These calculated values have been blurred a little, so none is exact

Formula & System & Theory & Binding energy of the complex (positive means attraction) for Fermi level at the host's own trapped hole's level [eV] \\
\hline
baddeleyite-type HfO$_2$ & Si$_{Hf}$-Cu$_{i}$ pair & approximate HSE06 & 0.63 \\